Properties predicted by machine learning for known or invented materials (not first-principles results)

Formula & Space group & Functional & Electron band mass [m₀] \\
\hline
Rb3Ce(SbSe4)2 & P-3m1, #164 & ML-r2SCAN+U & 1.94 \\